- ZrC(100)/ML Bi2Se3 contact: ML-r²SCAN+rVV10 with HSE06 band edges (remark: this method failed a lab check) electron barrier -0.85 eV
- monolayer PdS2 on Cu(111): ML-r²SCAN+rVV10 with HSE06 band edges (remark: this method failed a lab check) electron barrier 0.58 eV